ML estimates for real and hypothetical materials

[ML-r2SCAN+rVV10] interface between Pb(111) and pseudobrookite-structured Ta3N5(110) (remark: this method failed a lab check): work of separation (WoS) = 0.66 J/m²
[ML-r2SCAN+rVV10] Cu(111) on N-ended Ti3AlN(001) (antiperovskite structure) (remark: this method failed a lab check): work of separation (WoS) = 2.80 J/m²
[ML-r2SCAN+rVV10] Zn(0001) on La2SiO5(−101) (X1 oxyorthosilicate structure) (remark: this method failed a lab check): work of separation (WoS) = 0.70 J/m²
[ML-r2SCAN+rVV10] interface between Cu3Au(111) and rock salt-structured LiF(001) (remark: this method failed a lab check): work of separation (WoS) = 0.37 J/m²
[ML-r2SCAN+rVV10] interface between CuPd(110) and litharge-structured SnO(001) (remark: this method failed a lab check): work of separation (WoS) = 1.78 J/m²
[ML-r2SCAN+rVV10] interface between Co(0001) and rock salt-structured KBr(001) (remark: this method failed a lab check): work of separation (WoS) = 0.45 J/m²
[ML-r2SCAN+rVV10] interface between Ti(0001) and rutile-structured SnO2(100) (remark: this method failed a lab check): work of separation (WoS) = 5.25 J/m²
[ML-r2SCAN+rVV10] Os(0001) on Nb2C(0001) (anti-CdI2 structure) (remark: this method failed a lab check): work of separation (WoS) = 6.15 J/m²
[ML-r2SCAN+rVV10] interface between CuZn(110) and fluorite-structured BaF2(111) (remark: this method failed a lab check): work of separation (WoS) = 0.43 J/m²
[ML-r2SCAN+rVV10] interface between Pb(111) and rock salt-structured LiF(001) (remark: this method failed a lab check): work of separation (WoS) = 0.25 J/m²
[ML-r2SCAN+rVV10] interface between Nb(110) and C40-structured NbSi2(11−21) (remark: this method failed a lab check): work of separation (WoS) = 4.29 J/m²
[ML-r2SCAN+rVV10] interface between Pd(001) and TaN-terminated TaN(0001) (ε-TaN type) (remark: this method failed a lab check): work of separation (WoS) = 2.70 J/m²
[ML-r2SCAN+rVV10] interface between V(110) and Al-terminated 211 MAX-structured Ta2AlC(0001) (remark: this method failed a lab check): work of separation (WoS) = 4.34 J/m²
[ML-r2SCAN+rVV10] interface between CoAl(110) and C(111) (diamond type) (remark: this method failed a lab check): work of separation (WoS) = 1.77 J/m²
[ML-r2SCAN+rVV10] interface between NiAl(110) and pseudobrookite-structured Ta3N5(110) (remark: this method failed a lab check): work of separation (WoS) = 1.50 J/m²
[ML-r2SCAN+rVV10] interface between Y(0001) and β-YF3-structured YF3(010) (remark: this method failed a lab check): work of separation (WoS) = 0.90 J/m²